Formula  Space group  Method  Result
S5Zr4  Cm  ML-r2SCAN+rVV10  volume 19.5 Å³ per atom
ZrSiAs2Se6  R-3m  ML-r2SCAN shifted to the HSE06 gap  birefringence at long wavelengths 0.65
Ga2Lu4O  P2_1/m  ML-r²SCAN  elastic constant (C11) 131 GPa
Dy3O6Y  R-3  ML-r²SCAN  volume 14.9 Å³ per atom